To the reader: each result here is what a machine-learned model estimates the named functional would give, not a calculation or measurement. Some random noise has been added.

As for CuZn(110)/TaSi<sub>2</sub>(11-21) with 13.0 H atoms per square nanometre between film and substrate (remark: this method has passed no lab check, and failed one on pairs that react), the relaxed adhesion energy (work per area to split the interface, minimized over which surface keeps the impurity) with estimated r2SCAN+rVV10 comes out at 1.3 J m⁻².
Entry for a film of Mo(110) on Pd-terminated PdCoO<sub>2</sub>(0001) with O at 10.2 atoms per nm² at the interface (remark: this method has passed no lab check, and failed one on pairs that react): estimated r2SCAN+rVV10 separation energy per unit area (after relaxation, impurity kept on the side that minimizes the energy) = about 2.29 J m⁻².
For the relaxed work of separation (cost per unit area of detaching the film, with the impurity on the more favourable face) of TiAl(101) bonded to YF<sub>3</sub>(010) with Ti at an areal density of 9.0 nm^-2 in between (remark: not checked against measurements), estimated r2SCAN yields about 0.7 J m⁻².
Estimated r2SCAN relaxed separation energy per unit area for a film of Ce(001) on Ta<sub>2</sub>C(01-12) with 2.7 O atoms per square nanometre at the interface (remark: not checked against measurements): 2.9 J m⁻².
Q: What is the estimated r2SCAN relaxed separation work for an interface holding C impurities at 8.7e14 cm⁻² between Ag(111) and B-terminated TaB<sub>2</sub>(0001) (remark: not checked against measurements)? A: 0.8 J m⁻².
Turning to the interface between Nb(110) and GaN(10-10) containing 1.3e15 atoms/cm² of C (remark: this method failed its lab check), the estimated r2SCAN+rVV10 impurity-modified work of separation amounts to about 1.80 J m⁻².
Our estimated r2SCAN+rVV10 estimate of the relaxed separation energy per unit area for a film of Cr(110) on TiB(101) with Cl impurities at 5.8e14 cm⁻² at the interface (remark: this method has passed no lab check, and failed one on pairs that react) is 0.76 J m⁻².
Note that the estimated r2SCAN work of separation for NiAl(110) in contact with NiSi(111) across an interface containing 1/4 ML of B (remark: not checked against measurements) is 2.6 J m⁻².
We report the estimated r2SCAN+rVV10 relaxed separation work (lower of the values for leaving the impurity on the film or on the substrate) for Au(001) bonded to IrO<sub>2</sub>(100) with an amount of F equivalent to 0.90 ML in between (remark: this method has passed no lab check, and failed one on pairs that react) as 2.4 J m⁻².
Note on C49-structured TiSi<sub>2</sub>(111) covered first with F at 0.93 monolayer coverage and then with Ag(111) (remark: this method has passed no lab check, and failed one on pairs that react): impurity-modified work of separation with estimated r2SCAN+rVV10 is 0.7 J m⁻².
Estimated r2SCAN+rVV10 predicts the relaxed film-substrate work of separation for Ru(0001) in contact with OsO<sub>2</sub>(110) across an interface containing 5.0 H atoms per square nanometre (remark: this method has passed no lab check, and failed one on pairs that react) to be 1.8 J m⁻².
For the Mg(0001)/TiN(001) interface with C at a coverage of 0.56 ML (remark: this method has passed no lab check, and failed one on pairs that react), the estimated r2SCAN+rVV10 relaxed work of separation (cost per unit area of detaching the film, with the impurity on the more favourable face) is 1.1 J m⁻².
Turning to Ag(111) on RuO<sub>2</sub>(101) with a sheet density of 1.2e15 B atoms per cm² where the two meet (remark: this method has passed no lab check, and failed one on pairs that react), the estimated r2SCAN+rVV10 interfacial work of separation amounts to 1.5 J m⁻².
The entry for TiN(001)/PtSi(111) with S at an areal density of 8.3 nm^-2 between film and substrate (remark: this method has passed no lab check, and failed one on pairs that react) records the estimated r2SCAN+rVV10 impurity-modified work of separation as 1.8 J m⁻².
If estimated r2SCAN+rVV10 is used for Ni<sub>2</sub>Si(210) covered first with O at an areal density of 3.2 nm^-2 and then with Au(111) (remark: this method has passed no lab check, and failed one on pairs that react), the resulting relaxed work of separation is about 1.8 J m⁻².
Property: interfacial work of separation (both surfaces relaxed, impurity retained by the one that binds it more strongly); system: the CuPd(110)/WO<sub>2</sub>(100) interface after the addition of 0.44 ML of N (remark: this method has passed no lab check, and failed one on pairs that react); estimated r2SCAN+rVV10 value: 1.3 J m⁻².
If you need the relaxed separation energy per unit area for W(110) bonded to MoN(10-11) with C at 2.3 atoms per nm² in between (remark: this method has passed no lab check, and failed one on pairs that react), estimated r2SCAN+rVV10 gives about 4.6 J m⁻².
